* Zr3CuGe2 (P4/mmm): ML-r²SCAN permittivity at 633 nm (ε1) 2
* Gd$_5$Al$_3$O$_{12}$ (I2$_1$2$_1$2$_1$): ML-r²SCAN vibrational free energy (50 K) 67 meV/atom
* La$_4$Zn$_3$O$_9$ (Cc): ML-r2SCAN+U gap slope with pressure 6 meV/GPa
* C4H4ClCuB2S (P-1, triclinic): ML-r2SCAN+rVV10 estimated least direct gap slope with log volume 0.3 eV
* BaRa$_3$H$_2$Os$_2$N$_3$O$_9$ (Cm): ML-r²SCAN estimated least direct gap 0.8 eV
* Co$_{48}$Si$_{23}$C (Pm): ML-r²SCAN elastic constant (C13) 147 GPa
* TmIn2W3O12 (P1): ML-r2SCAN+U refractive index at 589 nm 2.5
* Ba$_2$AgPO (P2$_1$/m): ML-r2SCAN+rVV10 elastic constant (C33) 79 GPa